Estimated by a model fitted to DFT

Task: estimate the ML-estimated r²SCAN+rVV10 result for C2/m Pt3Si(11-1) on P63/mmc Hf(0001).
Answer: work of separation W_sep 5.39 J/m²

Q: What does ML-estimated r²SCAN+rVV10 give for tetragonal Ba2HfS4(001)/tetragonal Ba2OTe(001)?
A: The work of separation W_sep is 0.76 J/m².

Task: estimate the ML-estimated r²SCAN+rVV10 result for Pm-3n Mo3Ga(100) on Pbcn Mo2C(111).
Answer: work of separation W_sep 4.87 J/m²

Q: What does ML-estimated r²SCAN+rVV10 give for tetragonal TiAl(001)/trigonal SrMg2As2(10-11) (remark: this method failed a lab check: work of separation)?
A: The work of separation W_sep is 1.58 J/m².